Estimated by a model fitted to DFT

| crystal | space group | case | method | complex binding energy (energy cost of separating the pair) for Cu_Hf⁺ + Zr_Hf⁰ -> (Cu_Hf–Zr_Hf)⁺ [eV] |
|---|---|---|---|---|
| HfO2 | Pca21 | Cu on Hf's site next to Zr on Hf's site | surrogate HSE06 | 0.1 |